Surrogate-model predictions

compound	functional	remark	ideal work of separation [J m⁻²]
Zr<sub>5</sub>Te<sub>6</sub> (11-20) on a Rb<sub>2</sub>SnCl<sub>6</sub> (110) substrate	ML-predicted r²SCAN+rVV10	this method failed a lab check: work of separation	1.29